Ta2Mn4Fe5Ni5Pd (P-42m, tetragonal); ML-r2SCAN meta-GGA; formation energy: -0.12 eV per atom
AcP3O9 (C222_1, orthorhombic); ML-r2SCANh; electronic part of the relative permittivity (ε_el): 2.49
Ba5Pt2O9 (P321, trigonal), carbon dopant on an oxygen site (CO); ML-HSE06 hybrid DFT (remark: further charges may be stable); (0/1−) defect level above the top of the valence band: 1.81 eV
Ru alloyed with P (T = 650 K); ML-r2SCAN meta-GGA; grain boundary segregation free energy: -1.41 eV
Mg(10-10) (P6_3/mmc) grown on PaAs(100) (Fm-3m), lattice match 2; ML-r2SCAN+rVV10 (remark: this method failed a lab check); W_sep: 1.30 J/m2
interface between Sn(100) and diamond-type C(001); ML-r2SCAN+rVV10 (remark: this method failed a lab check); W_sep: 2.13 J/m2
As3Te2Se2 (C2/m, monoclinic); ML-r2SCAN+rVV10; free-carrier plasma frequency: 3.92 eV
Ca2AgAl3 (P6_3/mmc, hexagonal); ML-r2SCAN meta-GGA; free-carrier plasma frequency: 3.52 eV
SrAgP3O9 (P2_12_12_1, orthorhombic), neutral vacant silver site (VAg), Ag-rich; ML-r2SCAN meta-GGA; formation energy E_f: 1.10 eV
Sc0.9La0.1O0.91N0.39 on an InGaAs2 substrate; ML-r2SCAN with hybrid band edges (remark: a learned potential made the glass; this method failed a lab check); conduction band offset ΔE_c (positive if lower in InGaAs2): 2.18 eV
K3TmTaI4Cl6 (C2/c, monoclinic); ML-HSE06 hybrid DFT (remark: 4f levels left out); estimated bandgap: 1.74 eV
AgCd3 (P6_3/mmc, hexagonal); ML-r2SCAN meta-GGA; free-carrier plasma frequency: 7.97 eV
monolayer α-In2Se3 (tetrahedral In down) on RhTe2; ML-r2SCAN+rVV10; unrelaxed work of adhesion: 0.28 J/m2
Pd5Ag3O4 (Pmm2), (001) surface; ML-r2SCAN meta-GGA; surface energy γ: 0.93 J/m2
V on 3C-SiC(001); ML-r2SCAN with HSE06 band edges (remark: this method failed a lab check); electron barrier height: 0.20 eV
Pb2Tb2O7 (Fd-3m, cubic); ML-r2SCAN and r2SCAN+rVV10; static dielectric constant κ: 19.8